{"compound": "TaPd5Al (1 0 2)", "space_group": "P4/mmm, #123", "method": "ML-r2SCAN", "vacuum work function [eV]": 4.74}
{"compound": "ScRhIn (11-20)", "space_group": "P-62m, #189", "method": "ML-r2SCAN", "vacuum work function [eV]": 3.90}